Surrogate-model predictions

Cu3Al(100)/TlInSe2(110) junction | ML-estimated r²SCAN+rVV10 (remark: this method failed a lab check: work of separation) | work of separation: 1.05 J/m2
Ru(0001) coating on Y-terminated YB2(11−21) | ML-estimated r²SCAN+rVV10 (remark: this method has passed no lab check, and failed one on pairs that react) | work of separation: 3.06 J/m2
V5Si3(100)/CdTe(100) junction | ML-estimated r²SCAN+rVV10 (remark: this method failed a lab check: work of separation) | work of separation: 2.17 J/m2
Pm-3m TmIn3(100) on P63/mmc Ta4AlC3(0001) | ML-estimated r²SCAN+rVV10 | work of separation: 3.33 J/m2
C2221 Y3TaO7(100) on P21/m ZrSe3(001) | ML-estimated r²SCAN+rVV10 | work of separation: 0.38 J/m2
La(111) coating on Mo-terminated Mo2B(001) | ML-estimated r²SCAN+rVV10 (remark: this method has passed no lab check, and failed one on pairs that react) | work of separation: 3.07 J/m2
P63/mmc Zn(0001) on Fm-3m PtSn2(110) | ML-estimated r²SCAN+rVV10 | work of separation: 1.16 J/m2
ZrGe(110)/trigonal Si3N4(10-10) junction | ML-estimated r²SCAN+rVV10 (remark: this method failed a lab check: work of separation) | work of separation: 2.9 J/m2